# Machine-learning estimates for possibly hypothetical materials

bilayer LiRhAs2S6 was studied in ML-r2SCAN+rVV10 (remark: this method failed a lab check), where its work of separation equals 0.281 J/m².
V$_2$AgTe$_4$ in bilayer form was studied in ML-r2SCAN+rVV10 (remark: this method failed a lab check), where its work of separation equals 0.425 J/m².
bilayer PtAs was studied in ML-r2SCAN+rVV10 (remark: this method failed a lab check), where its work of separation equals 0.537 J/m².
Within ML-r2SCAN+rVV10, Ta$_2$GeAsTe$_2$ in bilayer form (remark: this method failed a lab check) is found to have a work of separation of 0.394 J/m².
bilayer TaRuTe4 was studied in ML-r2SCAN+rVV10 (remark: this method failed a lab check), where its work of separation equals 0.365 J/m².
PtTe in bilayer form was studied in ML-r2SCAN+rVV10 (remark: this method failed a lab check), where its work of separation equals 0.712 J/m².
Within ML-r2SCAN+rVV10, RhTeCl in bilayer form (remark: this method failed a lab check) is found to have a work of separation of 0.291 J/m².
Within ML-r2SCAN+rVV10, ScAgP$_2$Se$_6$ in bilayer form (remark: this method failed a lab check) is found to have a work of separation of 0.253 J/m².
Within ML-r2SCAN+rVV10, VO(OH)$_2$ in bilayer form (remark: this method failed a lab check) is found to have a work of separation of 0.933 J/m².
Within ML-r2SCAN+rVV10, Na$_2$Pt(OH)$_6$ in bilayer form (remark: this method failed a lab check) is found to have a work of separation of 0.620 J/m².
Within ML-r2SCAN+rVV10, VPO$_4$ in bilayer form (remark: this method failed a lab check) is found to have a work of separation of 0.380 J/m².
LiNpBr$_6$ in bilayer form was studied in ML-r2SCAN+rVV10 (remark: this method failed a lab check), where its work of separation equals 0.217 J/m².
Within ML-r2SCAN+rVV10, bilayer ZrTiTe4 (remark: this method failed a lab check) is found to have a work of separation of 0.343 J/m².
Within ML-r2SCAN+rVV10, NbNi$_2$Se$_3$ in bilayer form (remark: this method failed a lab check) is found to have a work of separation of 0.350 J/m².
(IO)$_2$SO$_4$ in bilayer form was studied in ML-r2SCAN+rVV10 (remark: this method failed a lab check), where its work of separation equals 0.266 J/m².
Ta$_4$Co$_2$PdSe$_{12}$ in bilayer form was studied in ML-r2SCAN+rVV10 (remark: this method failed a lab check), where its work of separation equals 0.340 J/m².
bilayer MgPd2Te2 was studied in ML-r2SCAN+rVV10 (remark: this method failed a lab check), where its work of separation equals 0.488 J/m².
Within ML-r2SCAN+rVV10, ZrTe$_3$ in bilayer form (remark: this method failed a lab check) is found to have a work of separation of 0.376 J/m².
SnSeS in bilayer form was studied in ML-r2SCAN+rVV10 (remark: this method failed a lab check), where its work of separation equals 0.250 J/m².
Within ML-r2SCAN+rVV10, ZrNI in bilayer form (remark: this method failed a lab check) is found to have a work of separation of 0.261 J/m².
bilayer CuTe2I was studied in ML-r2SCAN+rVV10 (remark: this method failed a lab check), where its work of separation equals 0.301 J/m².
Within ML-r2SCAN+rVV10, bilayer CrO3 (remark: this method failed a lab check) is found to have a work of separation of 0.283 J/m².
Within ML-r2SCAN+rVV10, bilayer HfZrSe6 (remark: this method failed a lab check) is found to have a work of separation of 0.331 J/m².
Ta$_2$AlS$_6$ in bilayer form was studied in ML-r2SCAN+rVV10 (remark: this method failed a lab check), where its work of separation equals 0.316 J/m².
Within ML-r2SCAN+rVV10, bilayer VPS3 (remark: this method failed a lab check) is found to have a work of separation of 0.264 J/m².
VGeTe$_3$ in bilayer form was studied in ML-r2SCAN+rVV10 (remark: this method failed a lab check), where its work of separation equals 0.299 J/m².
Within ML-r2SCAN+rVV10, SrHI in bilayer form (remark: this method failed a lab check) is found to have a work of separation of 0.251 J/m².
AuOCl in bilayer form was studied in ML-r2SCAN+rVV10 (remark: this method failed a lab check), where its work of separation equals 0.257 J/m².
InOI in bilayer form was studied in ML-r2SCAN+rVV10 (remark: this method failed a lab check), where its work of separation equals 0.227 J/m².
PtGaCl$_4$ in bilayer form was studied in ML-r2SCAN+rVV10 (remark: this method failed a lab check), where its work of separation equals 0.209 J/m².
Within ML-r2SCAN+rVV10, Nb$_2$Te in bilayer form (remark: this method failed a lab check) is found to have a work of separation of 0.520 J/m².
Within ML-r2SCAN+rVV10, bilayer AcCl3 (remark: this method failed a lab check) is found to have a work of separation of 0.290 J/m².